Estimates for ideal, clean interfaces

Within estimated r2SCAN+rVV10, P42/mnm MoO2(100) on Fm-3m HfC(100) is found to have a work of separation of 1.35 J/m².

Within estimated r2SCAN+rVV10, Pd<sub>3</sub>S(110) deposited on cubic TaN(100) is found to have a work of separation of 2.49 J/m².

Within estimated r2SCAN+rVV10, ZrB<sub>12</sub>(100) deposited on SrO<sub>2</sub>(001) (remark: this method failed a lab check: work of separation) is found to have a work of separation of 4.51 J/m².

Im-3m Li(110) on Pm-3m Pd3Sn(110) was studied in estimated r2SCAN+rVV10, where its work of separation equals 2.74 J/m².